Estimates, from a fitted model

# ML-estimated bulk modulus B [gigapascals]; ML-estimated average volume per atom [Å^3]; ML-estimated melting point [K]
CMgZr<sub>2</sub> is 100 18.31 1895
Co<sub>2</sub>NaO<sub>10</sub>P<sub>3</sub> is 74 11.46 1230
P6/mcc Be<sub>3</sub>C<sub>6</sub>Ga<sub>2</sub>O<sub>18</sub> is 90 11.78 1129
I41/amd GdVTe4 is 38 29.1 1301
Fe3B4 is 250 7.87 1811
P63/mmc HoGe3C3 is 110 14.49 1533
BBrN<sub>2</sub>Zn<sub>2</sub> is 78 15.35 1276
Mo<sub>0.81</sub>Zr<sub>0.034</sub>Si<sub>1.92</sub>Sn<sub>0.08</sub> is 190 13.87 1991
S4Cl2O15 is 13 15.59 305
Cr<sub>2</sub>S<sub>4</sub>Si is 47 18.62 1431
Ga3Ge2H3O10 is 90 10.42 1215
AuBiSm is 77 25.8 1498
Zr2CdCo2 is 120 17.21 1362
P4/mmm In<sub>5</sub>PrPt is 73 23.7 1289
HPb is 23 19.75 409
Co2Mg3Se18Sr3Yb6 is 55 24.5 1387
K<sub>2</sub>Se<sub>0.8</sub>S<sub>0.2</sub>Br<sub>6</sub> is 16 31.4 772
P6<sub>3</sub> As<sub>4</sub>Si<sub>3</sub> is 53 22.2 1159
ordered DyIn0.5Ga0.5 is 65 25.2 1429
Cs<sub>4</sub>I<sub>10</sub>ORu<sub>2</sub> is 12 41.3 677
V1.1Te1.35Se0.65 is 41 22.8 1217
As<sub>12</sub>Fe<sub>4</sub>Zn is 120 16.60 1208
RbGeNO is 69 16.60 1301
Al<sub>2</sub>Ta is 150 16.05 1994
CoInO<sub>3</sub> is 200 10.30 1810
Pnnm AlTi<sub>2</sub> is 110 16.68 1757
CaS<sub>4</sub>W is 42 23.6 1257
GeHf<sub>3</sub>N is 180 16.18 2437
NiC is 220 8.58 1373
Al<sub>3</sub>LiN<sub>4</sub>Sr is 130 11.58 1935
AlRhO3 is 240 9.33 1831
VGe2 is 130 14.89 1442